Machine-learning estimates, not calculations

| Crystal | Theory | Remark | Work of separation [J/m²] |
|---|---|---|---|
| B-ended HfB2(0001)/Pd(001) interface | ML-estimated r²SCAN+rVV10 | this method has passed no lab check, and failed one on pairs that react | 4.59 |
| orthorhombic CoGe2(110) on cubic Cs2GeF6(111) | ML-estimated r²SCAN+rVV10 | this method failed a lab check: work of separation | 0.4 |